Machine-learning estimates for materials that may not exist

With ML-r2SCAN+rVV10 with HSE06 band edges, we obtain for hexagonal Ti(101̄1) on top of trigonal CaMg₂As₂(0001) (remark: this method failed a lab check) an electron barrier of 0.43 eV.

With ML-r2SCAN+rVV10 with HSE06 band edges, we obtain for hexagonal Ti(101̄1) on top of tetragonal AlInAs₂(100) [zincblende (110)] (remark: this method failed a lab check) an electron barrier of 0.44 eV.

With ML-r2SCAN+rVV10 with HSE06 band edges, we obtain for Pm-3m NiAl(110) on P4mm BaTiO3(110) (remark: this method failed a lab check) an electron barrier of 0.00 eV.

Calculations on hexagonal Ti(101̄0) on top of TiO₂(100) (P4₂/mnm), coincidence cell 3 with ML-r2SCAN+rVV10 with HSE06 band edges (remark: this method failed a lab check) yield an electron barrier of 0.44 eV.

Calculations on Im-3m W(100) on P63mc AlN(0001)A with ML-r2SCAN+rVV10 with HSE06 band edges (remark: this method failed a lab check) yield an electron barrier of 2.68 eV.

Calculations on monoclinic ZrTe₃(101̄) on top of rhombohedral KPrTe₂(101̄1), coincidence cell 4 with ML-r2SCAN+rVV10 with HSE06 band edges (remark: this method failed a lab check; 4f levels left out) yield an electron barrier of 0.97 eV.

Calculations on C49 ZrSi₂(021) on top of cubic CdS(110) with ML-r2SCAN+rVV10 with HSE06 band edges (remark: this method failed a lab check) yield an electron barrier of -0.05 eV.

Calculations on α-Al(111) on top of cubic C(100), coincidence cell 2 with ML-r2SCAN+rVV10 with HSE06 band edges (remark: this method failed a lab check) yield an electron barrier of 4.39 eV.

With ML-r2SCAN+rVV10 with HSE06 band edges, we obtain for P6/mmm YGa2(11-20) on Fm-3m PbS(100) (remark: this method failed a lab check) an electron barrier of -0.13 eV.

With ML-r2SCAN+rVV10 with HSE06 band edges, we obtain for cubic LuPd(110) on top of rhombohedral Al₂O₃(0001) (remark: this method failed a lab check) an electron barrier of 3.17 eV.

Calculations on orthorhombic TiSi(001) on top of rhombohedral Al₂O₃(011̄2), coincidence cell 2 with ML-r2SCAN+rVV10 with HSE06 band edges (remark: this method failed a lab check) yield an electron barrier of 3.52 eV.

Calculations on hexagonal Cr₂AlC(0001) on top of hexagonal MoS₂(0001) with ML-r2SCAN+rVV10 with HSE06 band edges (remark: this method failed a lab check) yield an electron barrier of 0.64 eV.

Calculations on Fm-3m YH2(111) on Pnma Sb2S3(101) with ML-r2SCAN+rVV10 with HSE06 band edges (remark: this method failed a lab check) yield an electron barrier of 0.35 eV.

With ML-r2SCAN+rVV10 with HSE06 band edges, we obtain for cubic NbO(100) on top of cubic RbMnF₃(111) (remark: this method failed a lab check) an electron barrier of 2.11 eV.

With ML-r2SCAN+rVV10 with HSE06 band edges, we obtain for β′-TaRu(101) on top of tetragonal BaMoO₄(001) (remark: this method failed a lab check) an electron barrier of 0.78 eV.

Calculations on trigonal Ta₂C(101̄0) on top of orthorhombic CaZrO₃(010) with ML-r2SCAN+rVV10 with HSE06 band edges (remark: this method failed a lab check) yield an electron barrier of 1.49 eV.

With ML-r2SCAN+rVV10 with HSE06 band edges, we obtain for rhombohedral PtTe(0001) on top of rhombohedral La₄Ti₃O₁₂(0001) (remark: this method failed a lab check) an electron barrier of 2.83 eV.

Calculations on orthorhombic TaNi₃(010) on top of orthorhombic ZrGeTe₄(010) with ML-r2SCAN+rVV10 with HSE06 band edges (remark: this method failed a lab check) yield an electron barrier of 0.28 eV.

With ML-r2SCAN+rVV10 with HSE06 band edges, we obtain for hexagonal PtSn(101̄0) on top of cubic Rb₂S(110) (remark: this method failed a lab check) an electron barrier of 0.93 eV.

With ML-r2SCAN+rVV10 with HSE06 band edges, we obtain for Fd-3m YPt2(110) on I-42d CuGaTe2(110) (remark: this method failed a lab check) an electron barrier of 0.73 eV.

Calculations on hexagonal Hf₅Al₃N(101̄0) on top of tetragonal SrTiO₃(100) with ML-r2SCAN+rVV10 with HSE06 band edges (remark: this method failed a lab check) yield an electron barrier of 0.09 eV.

Calculations on cubic YSe(100) on top of orthorhombic PtGeSe(100), coincidence cell 2 with ML-r2SCAN+rVV10 with HSE06 band edges (remark: this method failed a lab check) yield an electron barrier of 0.29 eV.

Calculations on cubic LaH₂(111) on top of tetragonal KN₃(112) with ML-r2SCAN+rVV10 with HSE06 band edges (remark: this method failed a lab check) yield an electron barrier of 1.24 eV.

Calculations on oP₁₀-CrB₄(001) on top of rhombohedral Ga₂O₃(011̄2) with ML-r2SCAN+rVV10 with HSE06 band edges (remark: this method failed a lab check) yield an electron barrier of 0.79 eV.

With ML-r2SCAN+rVV10 with HSE06 band edges, we obtain for NaCl-type NdTe(100) on top of rhombohedral RbNdO₂(0001) (remark: this method failed a lab check; 4f levels left out) an electron barrier of 4.18 eV.

With ML-r2SCAN+rVV10 with HSE06 band edges, we obtain for β′-TaRu(110) on top of tetragonal InGaAs₂(112) [zincblende (110)] (remark: this method failed a lab check) an electron barrier of -0.13 eV.

With ML-r2SCAN+rVV10 with HSE06 band edges, we obtain for cubic TiN(100) on top of tetragonal PrSF(001) (remark: this method failed a lab check; 4f levels left out) an electron barrier of -0.35 eV.

Calculations on L10 MnPt(101) on top of orthorhombic HfGeTe₄(010) with ML-r2SCAN+rVV10 with HSE06 band edges (remark: this method failed a lab check) yield an electron barrier of 0.31 eV.

Calculations on I4/mmm In(101) on Pm-3m BaSnO3(110), fit 2 with ML-r2SCAN+rVV10 with HSE06 band edges (remark: this method failed a lab check) yield an electron barrier of -0.47 eV.

With ML-r2SCAN+rVV10 with HSE06 band edges, we obtain for hexagonal Hf(0001) on top of 4H SiC(0001)A, coincidence cell 2 (remark: this method failed a lab check) an electron barrier of 1.55 eV.

With ML-r2SCAN+rVV10 with HSE06 band edges, we obtain for P4/mmm NbIr(101) on Fd-3m Si(100) (remark: this method failed a lab check) an electron barrier of 0.59 eV.

With ML-r2SCAN+rVV10 with HSE06 band edges, we obtain for cubic LaRh₂(110) on top of cubic SiGe(110) (remark: this method failed a lab check) an electron barrier of 0.84 eV.